Task: estimate the ML-r2SCAN meta-GGA result for In1 Sc4 Ta8 (P2<sub>1</sub>, no. 4).
Answer: electrical resistivity at 300 K 180 micro-ohm cm

Q: What does ML-r2SCAN meta-GGA give for Ca2 Ga4 Rh1 Sn2 (P2<sub>1</sub>/m, no. 11)?
A: The electrical resistivity at 300 K is 39.6 micro-ohm cm.

Task: estimate the ML-PBEsol + spin-orbit coupling result for Cu3N (P-6m2).
Answer: electrical resistivity at 300 K 26.6 micro-ohm cm

Q: What does ML-r2SCAN meta-GGA give for In5 S7 (C2/m, no. 12)?
A: The electrical resistivity at 300 K is 104 micro-ohm cm.

Task: estimate the ML-r2SCAN meta-GGA result for Lu6Th2PtPb (Pmmn).
Answer: electrical resistivity at 300 K 113 micro-ohm cm

Task: estimate the ML-r2SCAN meta-GGA result for Fe1 Sr3 Tl21 (C2/m, no. 12).
Answer: electrical resistivity at 300 K 95 micro-ohm cm

Q: What does ML-r2SCAN meta-GGA give for Ag2 Mg1 Zn1 (Imm2, no. 44)?
A: The electrical resistivity at 300 K is 5.6 micro-ohm cm.

Task: estimate the ML-r2SCAN meta-GGA result for Cd1 Ge2 Y2 (P-3, no. 147).
Answer: electrical resistivity at 300 K 71 micro-ohm cm

Q: What does ML-DFT (PBEsol) give for Mn1 Ni3 (I4/mmm, no. 139)?
A: The electrical resistivity at 300 K is 7.1 micro-ohm cm.

Task: estimate the ML-r2SCAN meta-GGA result for Cu1 Ga1 Zr4 (Pm, no. 6).
Answer: electrical resistivity at 300 K 109 micro-ohm cm

Task: estimate the ML-r2SCAN meta-GGA result for Mg3In9BP2 (P-43m).
Answer: electrical resistivity at 300 K 47 micro-ohm cm

Task: estimate the ML-r2SCAN meta-GGA result for Na2 Si1 Zn2 (I4mm, no. 107).
Answer: electrical resistivity at 300 K 38.0 micro-ohm cm